Estimated by a model fitted to DFT

According to ML-r²SCAN+rVV10, SrHg(100) (Pm-3m)/Nb2GaC(0001) (P63/mmc) has a work of separation of 2.67 J/m². At the ML-r²SCAN+rVV10 level, Al5C3N(0001) (P63/mmc)/Ge(100) (Fd-3m) shows a work of separation of 0.89 J/m². At the ML-r²SCAN+rVV10 level, LaRu2(110) (Fd-3m)/RuAl(110) (Pm-3m) shows a work of separation of 3.88 J/m². At the ML-r²SCAN+rVV10 level, LaPd3(100) (Pm-3m)/RbCl(100) (Fm-3m) (remark: this method failed a lab check: work of separation) shows a work of separation of 0.43 J/m².